Surrogate-model predictions

* cubic Sc2O3 (Ia-3), Cl on O's site next to Te on O's site: ML-HSE06 pair binding energy (Cl_O (q = 0) + Te_O (q = 0) → (Cl_O–Te_O) (q = 0), positive if bound) 0.63 eV
* 4H-silicon carbide (P6_3mc), Ge_Si-Mg_C associate: estimated HSE06 (remark: shallow levels aren't counted) (2+/3+) charge transition level above the VBM 0.02 eV
* monoclinic zirconium dioxide, interstitial Te (Te_i) diffusion, q = +2: surrogate r2SCAN migration barrier 2.28 eV
* α-quartz silicon dioxide (P3_221), Al_Si-N_O associate: ML-estimated HSE06 pair binding energy (Al_Si (q = -1) + N_O (q = -1) → (Al_Si–N_O) (q = -2), positive if bound) -1.78 eV
* wurtzite beryllia, Fe_Be-Ti_Be associate: ML-HSE06 pair binding energy (Fe_Be (q = 0) + Ti_Be (q = 0) → (Fe_Be–Ti_Be) (q = 0), positive if bound) 0.73 eV
* diamond cubic Si (Fd-3m), La on Si's site next to interstitial Ni: ML-estimated HSE06 pair binding energy (La_Si (q = -1) + Ni_i (q = 0) → (La_Si–Ni_i) (q = -1), positive if bound) 0.27 eV
* 2H-tungsten diselenide, Al_W-Nb_W associate: ML-predicted HSE06 pair binding energy (Al_W (q = -2) + Nb_W (q = -1) → (Al_W–Nb_W) (q = -3), positive if bound) -0.91 eV
* disilicon dinitride oxide (Cmc2_1), S_O-Zn_Si associate: surrogate HSE06 (remark: shallow levels aren't counted) (0/1+) charge transition level below the CBM 5.17 eV
* monoclinic hafnia (P2_1/c), As_Hf-Ti_Hf associate: estimated HSE06 pair binding energy (As_Hf (q = +1) + Ti_Hf (q = +1) → (As_Hf–Ti_Hf) (q = +2), positive if bound) 0.25 eV
* GeO2 (P42/mnm), Al migration by the interstitial mechanism, rutile, charge +1: ML-predicted r2SCAN migration barrier 1.26 eV
* beta-gallium(III) oxide (C2/m), P_Ga-Zn_Ga associate: surrogate HSE06 (remark: shallow levels aren't counted) (1+/2+) charge transition level above the VBM 0.39 eV
* ZnS (F-43m), Sb migration by the vacancy mechanism, zinc-blende, on Zn's site, paired with a vacancy of Zn, charge -1: ML-HSE06 migration barrier 1.72 eV
* BN (F-43m), Y on B's site next to interstitial Na: surrogate HSE06 pair binding energy (Fermi level at the valence band maximum, positive if bound) 0.19 eV
* ceria (cerium dioxide), Te_O-Ni_i associate: ML-estimated HSE06 (remark: shallow levels aren't counted) (4+/6+) charge transition level below the CBM 2.82 eV
* diamond-cubic germanium (Fd-3m), As_Ge-Zn_Ge associate: estimated HSE06 pair binding energy (neutral defects, positive if bound) 1.62 eV
* alpha-gallium(III) nitride, V_Ga-Be_i associate: estimated HSE06 (remark: shallow levels aren't counted) (1−/0) charge transition level above the VBM 1.52 eV